Surrogate-model predictions

We ran ML-DFT-r2SCAN on As migration by the vacancy mechanism in SiC in P63mc (4H, on Si's site, paired with a vacancy of Si, charge -1) and found that its migration barrier is 4.16 eV. When Ru diffusing interstitially in rhombohedral lithium metatantalate (charge state +4) is calculated with ML-predicted DFT-r2SCAN, the migration barrier is 3.14 eV. When Al diffusing interstitially in ordered zinc-blende Si0.5Ge0.5 (charge state -1) is calculated with ML-predicted DFT-r2SCAN, the migration barrier is 1.05 eV. When Mn diffusing interstitially in germanium (charge state +1) is calculated with surrogate DFT-r2SCAN, the migration barrier is 0.36 eV.